Machine-learning estimates, not calculations

Q: What does estimated HSE06 give for the B-on-Al substitution directly beside Hf occupying one Al site in θ-Al2O3 in C2/m (remark: shallow levels aren't counted)?
A: The E(+1/0) − E_VBM is 5.41 eV.

Q: What does ML-predicted HSE06 give for the nearest-neighbour configuration of Mg at a site normally held by Zr and a single Hf atom replacing O in HfZrO4 in Pc (an ordered alloy) (remark: shallow levels aren't counted)?
A: The location of ε(-1/-2) above the valence band edge is 4.31 eV.

Task: estimate the estimated HSE06 result for the La_B-Na_i complex in BN in F-43m (remark: shallow levels aren't counted).
Answer: transition level above valence band (+2/+1) 0.29 eV

Task: estimate the estimated HSE06 result for a nearest-neighbor pair of Ta on the Al site and Sn on the Al site in wurtzite AlN (remark: shallow levels aren't counted).
Answer: +1/0 thermodynamic level (from VBM) 3.84 eV